ML-r2SCAN+rVV10 gives glassy Hf₀.₃₁Ba₀.₀₆S₀.₆₃ (remark: a learned potential made the glass) a modulus of elasticity of 60 GPa.

ML-r2SCAN+rVV10 predicts that amorphous Si56Al32K12 oxide (remark: a learned potential made the glass) has a modulus of elasticity of 64 GPa.

ML-r2SCAN+rVV10 predicts that amorphous Ge13In7Co51Te29 (remark: a learned potential made the glass) has a modulus of elasticity of 57 GPa.

ML-r2SCAN+rVV10 predicts that glassy Te₀.₆₉Ca₀.₃₁O₁.₆₉ (remark: a learned potential made the glass) has a modulus of elasticity of 43.8 GPa.